# Predictions of a model fitted to DFT for materials that may not exist (not calculations)

When rhombohedral Ni3PtO6 in No. 146 is calculated with ML-r2SCAN+U, the formation energy from the elements is -0.92 eV/atom. We ran ML-r2SCAN and r2SCAN+rVV10 on triclinic Sr15Gd3Mg15BeCu3O37 in No. 1 and found that its ε(0) is 15.1. When rhombohedral CsK3CdAsP(10-14) surface in No. 160 is calculated with ML-r²SCAN, the ionization energy is 2.19 eV. We ran ML-r2SCAN+rVV10 on a neutral vacant Te site in rhombohedral LaPaTe4 in No. 166 (Te-rich conditions) and found that its formation energy E_f is 2.33 eV. When monoclinic Sr2FeZn2 in No. 12 is calculated with ML-r²SCAN, the B_0 is 31.9 GPa. We ran ML-r²SCAN on tetragonal PbGd2O4(001) surface in No. 91 and found that its ionization energy is 4.41 eV. When rhombohedral Y3ScRu8 in No. 160 is calculated with ML-r²SCAN, the intrinsic resistivity at 300 K is 75 uOhm cm. When the tetragonal TiSb2(110)/orthorhombic GeSe(100) contact is calculated with ML-r2SCAN+rVV10 with HSE06 band edges (remark: this method failed a lab check), the φ_Bn is 0.68 eV. When tetragonal AgAlS2(101) on a hexagonal Pm(0001) substrate is calculated with ML-r2SCAN+rVV10 (remark: this method failed a lab check), the work of separation is 2.31 J/m². When amorphous Ge48S25Sb27 is calculated with ML-HSE06 (remark: a learned potential made the glass), the estimated band gap (tail states excluded) is 1.44 eV. We ran ML-r2SCAN with HSE06's shift on amorphous Te60Bi26Al14 oxide (remark: a learned potential made the glass; this method failed a lab check) and found that its estimated band gap energy by the Tauc method is 3.66 eV. When a Mo atom occupying a vanadium lattice site in orthorhombic Ba2VN3 in No. 64 (growth conditions giving the lowest defect formation energy) is calculated with ML-r2SCAN with HSE06 band edges (remark: further charges may be stable), the midgap formation energy is -0.83 eV. We ran ML-r²SCAN on monoclinic Bi2ZnO4 in No. 12 and found that its electron effective mass m* is 0.44 m_e. We ran ML-HSE06 with spin-orbit coupling where it matters, averaged at 300 K, over all directions on Al4AsP3 in I-42m and found that its average hole effective mass (HSE06) is 0.61 m_e. We ran ML-r²SCAN on the (103) surface of HoZr2Ge2 in I4/mmm and found that its work function φ is 3.73 eV. We ran ML-HSE06 + spin-orbit coupling on the Ge–AlGaAs (37.5% Al) heterointerface, (001) orientation, at the in-plane lattice constant of GaAs (remark: this method failed a lab check) and found that its conduction band offset ΔE_c (positive if lower in Ge) is 0.25 eV. When P42/mnm TaO2(100) on I41/a CaWO4(112) is calculated with ML-r2SCAN+rVV10 with HSE06 band edges (remark: this method failed a lab check), the φ_Bn is 0.78 eV. We ran ML-HSE06 + spin-orbit coupling on the GaAs–InAsP (81.25% P) heterointerface, (001) orientation, at the in-plane lattice constant of In0.25Al0.75As (remark: this method failed a lab check) and found that its valence band offset ΔE_v (positive if lower in InAs0.1875P0.8125) is 0.30 eV. We ran ML-r²SCAN on CaSnV2O8 in C2/m and found that its electron effective mass m* is 2.65 m_e. We ran ML-r²SCAN on RaSr2CdSe6O22 in Cm (remark: without LO-TO splitting) and found that its highest optical phonon frequency at Γ is 954 cm-1. We ran ML-r2SCAN with hybrid band edges on the GaAs/a-Ga0.8Tm0.2O1.5 interface (remark: a learned potential made the glass; this method failed a lab check; 4f levels left out) and found that its conduction band discontinuity (Ga0.8Tm0.2O1.5 relative to GaAs) is 0.33 eV. When La4Pd3Ta in Pmm2 is calculated with ML-r²SCAN, the shear modulus is 15.8 GPa. We ran ML-r2SCAN+rVV10 with HSE06 band edges on the hexagonal YSi2(10-11)/orthorhombic Ba2ZnBi2(010) contact (remark: this method failed a lab check) and found that its φ_Bn is 0.27 eV. We ran ML-r2SCAN+rVV10 with HSE06 band edges on Pm-3m YbHg(110) on Fm-3m K2PtCl6(111) (remark: this method failed a lab check) and found that its φ_Bn is 0.44 eV. When GeTe3H14I5NO16 in Pc is calculated with ML-r2SCAN+rVV10, the electron effective mass m* is 2.12 m_e. We ran ML-r²SCAN on amorphous Ca56Ni27Si17 (remark: a learned potential made the glass) and found that its volumetric mass density is 2.67 g/cm³. When orthorhombic LaTbFeSi2Rh in No. 26 is calculated with ML-r2SCAN, quasi-harmonic to first order, the α_V/3 at 300 K (r2SCAN) is 9.6 ppm/K. When the (10-14) surface of SrZn(CO3)2 in R-3 is calculated with ML-r2SCAN+rVV10, the γ_surf is 0.60 J/m². When Pd5AlI2 in I4/mmm is calculated with ML-r2SCAN+rVV10, the shear modulus is 24.4 GPa. When Tl(0001) on MgTiO3(0001) is calculated with ML-r2SCAN+rVV10 (remark: this method failed a lab check), the work of separation is 0.59 J/m². When the (118) surface of TmTi2Ga4 in I4/mmm is calculated with ML-r²SCAN, the work function φ is 3.98 eV. We ran ML-r2SCAN on a learned potential's paths on Zr migration by the vacancy mechanism in Zr3Cr2P4Rh5 in Immm (path: the easiest) and found that its diffusion energy barrier is 2.81 eV.